Neither calculated nor measured, every value below is a machine-learned model's estimate of what the named method would find. Some random noise has been added.

For a monovacancy with one Te and two In substituted in its first shell in diamond cubic Si (Fd-3m) (remark: all defects neutral), the estimated hybrid DFT (HSE06) overall binding energy is 6.5 eV.
For the pair binding energy (neutral defects, energy cost of separating the pair) for the complex formed by a calcium-for-zinc substitution and interstitial boron in InGaZnO4 (P2/m, an ordered alloy), the estimated hybrid DFT (HSE06) value is 0.4 eV.
For reference, the estimated r2SCAN+rVV10 interfacial work of separation for Bi(0001)/C49-type TiSi2(010) with an amount of sulfur equivalent to 2.14 ML between film and substrate (remark: this method has passed no lab check, and failed one on pairs that react) is about 0.3 J m-2.
Method: estimated r2SCAN+rVV10; property: relaxed work of separation (impurity left on the energetically preferred surface); structure: AgMg(110) bonded to LaScO3(100) with 4.4e14 atoms/cm² of boron in between (remark: this method failed a lab check: a work of adhesion's change between two substrates); value: 1.2 J m-2.
Here the best-site segregation energy for beryllium on the Si sublattice at the interface of HfSn on Si(001) (remark: an idealized interface) is given by estimated DFT (r2SCAN) as -2.1 eV.
For one ruthenium atom in an interstitial position where Nb meets Ge(111) (remark: an idealized interface), the estimated DFT (r2SCAN) interfacial segregation energy is -3.6 eV.
Question: For sodium on the germanium site next to vanadium on the silicon site in zinc-blende Si₀.₅Ge₀.₅ (alloy in an ordered configuration), what is the binding energy of the complex for neutral pair from neutral constituents (energy released on pairing) in estimated hybrid DFT (HSE06)? Answer: 2.9 eV.
Applied to an extra vanadium atom between lattice sites trapped by a vacancy decorated with two Se on adjacent substitutional sites in diamond-cubic Ge (remark: all defects neutral), estimated hybrid DFT (HSE06) gives the incremental interstitial binding energy as 2.3 eV.
Modelling W(110) on Ta2B(101) with hydrogen at 10.3 atoms per nm² between them (remark: not checked against measurements) with estimated DFT (r2SCAN), one finds that the relaxed film-substrate work of separation is 3.03 J m-2.
